Surrogate-model predictions

With ML-predicted r²SCAN+rVV10, we obtain for rock-salt HoS(100)/fcc Al(111) a work of separation of 1.23 J/m².
Calculations on pyrite-type PtAs$_{2}$(110)/cubic PbS(110) with ML-predicted r²SCAN+rVV10 yield a work of separation of 0.95 J/m².
Calculations on P-43m Cu3TaTe4(100) on P42/ncm AuBr(001) with ML-predicted r²SCAN+rVV10 yield a work of separation of 0.45 J/m².
With ML-predicted r²SCAN+rVV10, we obtain for hexagonal ZrNi$_{3}$(10$\bar{1}$0)/CsCl-type TbZn(100) a work of separation of 3.63 J/m².
With ML-predicted r²SCAN+rVV10, we obtain for cubic ZrO$_{2}$(110)/TiO$_{2}$(110) [P4$_{2}$/mnm] a work of separation of 1.35 J/m².
Calculations on C15 YNi$_{2}$(100)/cubic V$_{3}$Sb(110) with ML-predicted r²SCAN+rVV10 yield a work of separation of 4.31 J/m².
Calculations on orthorhombic V$_{3}$B$_{4}$(001)/pyrite-type PdAs$_{2}$(100) with ML-predicted r²SCAN+rVV10 yield a work of separation of 3.22 J/m².
With ML-predicted r²SCAN+rVV10, we obtain for orthorhombic NiSi(111)/cubic TiW(110) [bcc (110)] a work of separation of 4.38 J/m².
Calculations on Pm-3m VIr3(100) on R-3m NaHoS2(10-14) with ML-predicted r²SCAN+rVV10 (remark: this method failed a lab check: work of separation) yield a work of separation of 2.2 J/m².
Calculations on tetragonal TiGa$_{3}$(101)/trigonal Zr$_{5}$Te$_{6}$(10$\bar{1}$0) with ML-predicted r²SCAN+rVV10 yield a work of separation of 1.81 J/m².
With ML-predicted r²SCAN+rVV10, we obtain for Pm-3m SrHg(100) on P4/nmm LaSF(001) (remark: this method failed a lab check: work of separation) a work of separation of 1.11 J/m².
Calculations on orthorhombic PtSi(100)/CsCl-type TmTl(111) with ML-predicted r²SCAN+rVV10 yield a work of separation of 2.92 J/m².
With ML-predicted r²SCAN+rVV10, we obtain for cubic BaF$_{2}$(110)/cubic ZnGa$_{2}$O$_{4}$(100) a work of separation of 0.98 J/m².
Calculations on fcc Au(100)/rhombohedral Bi$_{4}$Se$_{3}$(0001) with ML-predicted r²SCAN+rVV10 yield a work of separation of 1.12 J/m².
With ML-predicted r²SCAN+rVV10, we obtain for cubic SrS(100)/sulvanite-type Cu$_{3}$TaTe$_{4}$(100) a work of separation of 0.69 J/m².
Calculations on cubic TaC(100)/HfO$_{2}$(001) [Pbca] with ML-predicted r²SCAN+rVV10 (remark: this method failed a lab check: work of separation) yield a work of separation of 1.86 J/m².
With ML-predicted r²SCAN+rVV10, we obtain for Pnma Ni2Si(101) on Fm-3m BaF2(111) (remark: this method failed a lab check: work of separation) a work of separation of 0.68 J/m².
With ML-predicted r²SCAN+rVV10, we obtain for orthorhombic Nb$_{2}$C(011)/monoclinic Al$_{2}$O$_{3}$(100) (remark: this method failed a lab check: work of separation) a work of separation of 0.98 J/m².
Calculations on hexagonal Ta$_{4}$AlC$_{3}$(0001)/orthorhombic V$_{2}$MoO$_{8}$(010) with ML-predicted r²SCAN+rVV10 (remark: this method failed a lab check: work of separation) yield a work of separation of 3.89 J/m².
With ML-predicted r²SCAN+rVV10, we obtain for I41/amd YSi2(001) on P4mm BaTiO3(100) (remark: this method failed a lab check: work of separation) a work of separation of 1.64 J/m².
Calculations on tetragonal Ta$_{2}$Ni(211)/cubic CuI(110) with ML-predicted r²SCAN+rVV10 (remark: this method failed a lab check: work of separation) yield a work of separation of 1.88 J/m².
Calculations on cubic Xe(111)/rhombohedral RbLaSe$_{2}$(0001) with ML-predicted r²SCAN+rVV10 yield a work of separation of 0.15 J/m².
Calculations on MAX-phase Ti$_{2}$AlN(10$\bar{1}$0)/hexagonal SrAg$_{5}$(10$\bar{1}$0) with ML-predicted r²SCAN+rVV10 yield a work of separation of 1.53 J/m².
Calculations on monoclinic Al$_{2}$O$_{3}$(100)/orthorhombic KAs(001) with ML-predicted r²SCAN+rVV10 yield a work of separation of 0.37 J/m².